# ML estimates for materials that may not exist (not first-principles results)

formula & symmetry & theory & energy of the lowest-lying plasmon [eV] \\
\hline
Hf4Zr9AlFe2 & Pmm2 & ML-r²SCAN & 16.8 \\
VTiAs14 & Cmmm, No. 65 & ML-r²SCAN & 18.5 \\
Au3Zn2Ge3 & P6122, No. 178 & ML-r²SCAN & 13.3 \\
Co2NbAl & P63/mmc & ML-r²SCAN & 17.9 \\
NaCaPd4 & P6/mmm, No. 191 & ML-r²SCAN & 7.4 \\
Sc14Al3Ni6Au5 & Cmce & ML-r²SCAN & 13.2 \\
Nb2AuB2 & Cmmm, No. 65 & ML-r²SCAN & 19.7 \\
Ba6PdAs & P2, No. 3 & ML-r2SCAN+rVV10 & 7.0 \\
Mg2MoGa & P4/mmm, No. 123 & ML-r²SCAN & 15.4 \\
Al2MoPd9 & P4/mmm, No. 123 & ML-r²SCAN & 14.7 \\
Yb5Ti3Zn2Ni20 & F-43m, No. 216 & ML-r²SCAN & 11.0 \\
Mo3ZnSi5 & I4mm, No. 107 & ML-r²SCAN & 21.3 \\
ScMo3 & P4/mmm, No. 123 & ML-r²SCAN & 11.1 \\
Hf3Zr6Mo2Ir2Rh7 & C2, No. 5 & ML-r²SCAN & 12.3 \\
Li4Sb3 & Pnma & ML-r²SCAN & 13.8 \\
Ba3Ni2AgSbAu4 & P-3m1, No. 164 & ML-r²SCAN & 9.5 \\
Y5As4Se & I4/m, No. 87 & ML-r²SCAN & 1.2 \\
Ti2InN & P-62m & ML-r²SCAN & 13.8 \\
Zr5YZn4 & P4/mmm, No. 123 & ML-r²SCAN & 14.8 \\
Ta4Pd3 & R-3 & ML-r²SCAN & 15.9 \\
Ba3MnCo12Sn6W2 & C2/m, No. 12 & ML-r²SCAN & 13.0 \\
V2Zr2Mg & R-3m, No. 166 & ML-r²SCAN & 14.8 \\
Nb6V3Co4Au2 & I4/mmm, No. 139 & ML-r²SCAN & 14.6 \\
TiTaMo & C2/m, No. 12 & ML-r2SCAN+rVV10 & 13.2 \\